According to ML-r2SCAN, crystalline BiN on amorphous ZrO2 (remark: a learned potential made the glass; this method failed a lab check) has an effective work function of 4.13 eV.
According to ML-RPBE, a cubic CoNi3Ge8(111) slab (Pm-3m) has an adsorption energy of H by RPBE of 0.25 eV.
According to ML-HSE06, trigonal ErHgPuO6 (P312) (remark: 4f levels left out) has a predicted band gap of 2.51 eV.
According to ML-r2SCAN with HSE06 band edges, the YPt3–AlN(0001) interface (remark: this method failed a lab check) has an electron barrier of 2.98 eV.
According to ML-r2SCAN, glassy Mg58Ga33W9 (remark: a learned potential made the glass; the modulus is about 15% above a fully relaxed glass's) has a Young's modulus of 61 GPa.
At the ML-r2SCAN+rVV10 with HSE06 band edges level, PdS2(001) deposited on ZnGeAs2(100) shows a valence offset (film less substrate) of -0.25 eV.
According to ML-HSE06 on a learned potential's paths, interstitial S diffusion in monoclinic AuCrS4 (P2/m) (path: the easiest) has a migration barrier of 0.65 eV.
At the ML-r2SCAN level, a neutral Pd vacancy defect in orthorhombic Ta4CrPd2Ru (Amm2) (Pd-rich limit) shows a formation energy of 2.63 eV.
At the ML-r2SCAN+rVV10 level, 22.7La2O3-44.2SiO2-33.1TiO2 glass (mol%) (remark: a learned potential made the glass) shows a Young's modulus of 83 GPa.
At the ML-r2SCAN level, hexagonal ZrVB4 (P6/mmm) shows a shear modulus of 238 GPa.
At the ML-r2SCAN+U+rVV10 level, tetragonal Fe4Ti3 (I41/amd) shows a bulk modulus of 142 GPa.
According to ML-r2SCAN+rVV10 with HSE06 band edges, As2O5(100) deposited on Sr3Ti2O7(001) has a valence offset (film less substrate) of -2.27 eV.